{"formula": "LiGaSeS", "sg": "Cc", "case": "(010) surface", "xc": "an ML model of the study of adsorption in HSE06 (starting from r²SCAN+rVV10's structures)", "adsorption energy of O by HSE06 [eV]": 1.97}
{"formula": "rhombohedral MgMn(CN2)2", "sg": "R-3m", "xc": "ML-r2SCAN meta-GGA", "remark": "without LO-TO splitting", "highest zone-center phonon frequency [cm⁻¹]": 2111}
{"formula": "orthorhombic KSi26H26S2O8F3", "sg": "Cmc2_1", "xc": "ML-r²SCAN+rVV10", "hole mass [m_e]": 3.07}
{"formula": "tetragonal InGaAs2 (001) [zincblende (100)]/cubic NiAl (110) junction", "xc": "ML-r²SCAN+rVV10", "remark": "this method failed a lab check", "work of separation [J/m²]": 1.48}